Learned estimates of DFT results:

| Crystal | Symmetry | System | Functional | Remark | Result |
|---|---|---|---|---|---|
| Ag4ZnP2 | R3m | - | ML-r2SCAN+rVV10, quasi-harmonic to first order | - | mean linear thermal expansion coefficient at room temperature from r2SCAN 18.2 ×10⁻⁶ K⁻¹ |
| Li2MgSi | P-43m | Al on Si's site | ML-r2SCAN with HSE06 band edges | further charges may be stable | acceptor ionization energy (0/-) 0.01 eV |
| Sc$_{3}$AsSe$_{6}$ | C222$_{1}$ | - | ML-r2SCAN and HSE06 | - | low-frequency dielectric constant 26.4 |
| BAs (110) covered by BaWO$_{4}$ (101) | - | - | ML-r2SCAN+rVV10 with HSE06 band edges | - | barrier height for holes going from BaWO$_{4}$ to BAs -1.78 eV |
| Y$_{3}$ScO$_{6}$ | Cmc2$_{1}$ | Mo atom occupying a Sc lattice site, in the growth regime where the defect forms most readily | ML-r2SCAN with HSE06 band edges | further charges may be stable | formation energy with the Fermi level at midgap -0.22 eV |
| BMg$_{6}$Au$_{4}$ | P$\bar{6}$m2 | neutral Mg-site vacancy, at the Mg-rich extreme | ML-DFT (r2SCAN) | - | formation enthalpy 1.30 eV |
| BaSc$_{2}$Te$_{4}$ | Pnma | La atom occupying a Ba lattice site | ML-r2SCAN+rVV10 with HSE06 band edges | further charges may be stable | ε(+/0) − E$_{v}$ 1.06 eV |
| amorphous As32Sb9Si9Te38Se12 | - | - | an ML model of a learned potential | - | density (d) 4.91 g/cm3 |
| Mg$_{3}$Te$_{2}$SO$_{12}$ (112) | P$\bar{1}$ | - | ML-DFT (r2SCAN) | - | surface energy 0.58 J/m^2 |
| non-crystalline 61.7SiO$_{2}$–14.3Ta$_{2}$O$_{5}$–24SrO (mol%) | - | - | ML-r2SCAN+rVV10 | a learned potential made the glass | Young's modulus 66 GPa |
| Au$_{2}$InSn$_{2}$ | P$\bar{4}$m2 | - | ML-DFT (r2SCAN) | without LO-TO splitting | top zone-centre optical mode 140 cm-1 |
| Tl2V3O8 | P4bm | (001) surface | ML-r2SCAN+U | - | VBM depth below vacuum 4.92 eV |